Estimated by a model fitted to DFT

- β-Co(111)/ThNi$_2$(10$\bar{1}$1) stack: ML-estimated r²SCAN+rVV10 work of separation 3.66 J/m²
- hexagonal GaN(11$\bar{2}$0)/BaO$_2$(001) stack: ML-estimated r²SCAN+rVV10 work of separation 1.37 J/m²
- HfMo$_2$(111)/BaI$_2$(001) stack: ML-estimated r²SCAN+rVV10 (remark: this method failed a lab check: work of separation) work of separation 1.19 J/m²
- ZrRu(111)/MoSi$_2$(001) stack: ML-estimated r²SCAN+rVV10 work of separation 4.71 J/m²
- Cr(110) on a Si-terminated RuSi(111) substrate: ML-estimated r²SCAN+rVV10 (remark: this method has passed no lab check, and failed one on pairs that react) work of separation 3.78 J/m²
- Os(0001) on a HfSi$_2$(111) substrate: ML-estimated r²SCAN+rVV10 (remark: this method has passed no lab check, and failed one on pairs that react) work of separation 4.47 J/m²
- Ir$_2$Si(001)/KMgF$_3$(100) stack: ML-estimated r²SCAN+rVV10 (remark: this method failed a lab check: work of separation) work of separation 0.57 J/m²
- FePt(001)/V$_3$Sb(110) stack: ML-estimated r²SCAN+rVV10 work of separation 6.24 J/m²
- ScAlN$_2$(100) [wurtzite (11-20)]/BeS(110) stack: ML-estimated r²SCAN+rVV10 work of separation 0.75 J/m²
- TiN(100)/TaSe$_3$(001) stack: ML-estimated r²SCAN+rVV10 work of separation 1.01 J/m²
- LaNi$_2$(100)/AgYTe$_2$(001) stack: ML-estimated r²SCAN+rVV10 (remark: this method failed a lab check: work of separation) work of separation 1.54 J/m²
- TiSe$_2$(0001)/PaAs(100) stack: ML-estimated r²SCAN+rVV10 work of separation 1.18 J/m²